These calculated values have been blurred a little, so none is exact

Within approximate HSE, Al_Hf–V_O in hafnium dioxide (HfO₂) (space group Pca2₁, No. 29) is found to have an association energy for (Al_Hf-V_O)³⁻ from Al_Hf⁻ + V_O²⁻ (positive if bound) of -0.45 eV.

Within approximate HSE, Zr on Si's site next to a vacancy of O in α-quartz SiO2 (space group P3221) is found to have an association energy for Fermi level in the middle of the gap (positive if bound) of -0.07 eV.

Within approximate HSE, F_C–Oᵢ in 4H-carborundum is found to have an association energy for neutral pair from neutral constituents (positive if bound) of 4.86 eV.

Cl_O–Ti_Ga in monoclinic gallia was studied in approximate HSE, where its association energy for neutral pair from neutral constituents (positive if bound) equals -0.23 eV.

Within approximate HSE, F_O–F_O in m-zirconium oxide is found to have an association energy for neutral pair from neutral constituents (positive if bound) of -0.16 eV.